BL NaB(SH)₄
functional: ML-r²SCAN+rVV10
remark: this method failed a lab check
work of separation: 0.296 J/m²